Estimates, from a fitted model

For each compound: ML-estimated coefficient of linear thermal expansion [10⁻⁶/K]; ML-estimated Debye temperature [kelvin]; ML-estimated formation enthalpy [eV/atom]; ML-estimated shear modulus [GPa]
O6Ge is 22.4, 279, -0.49, 13.1
NaBi$_{3}$Cl$_{2}$O$_{4}$ is 19.0, 215, -1.47, 23.0
CoN2 is 8.2, 712, 0.24, 140
ReRbS$_{4}$ is 30.4, 154, -0.68, 7.7
Co$_{3}$TiBa$_{4}$S$_{9}$ is 15.0, 271, -1.59, 26.6
BrN is 41.5, 117, 0.23, 4.25
Al$_{2}$BeS$_{4}$ is 10.7, 531, -1.34, 52
MnTmB$_{5}$O$_{10}$ is 6.2, 681, -2.87, 85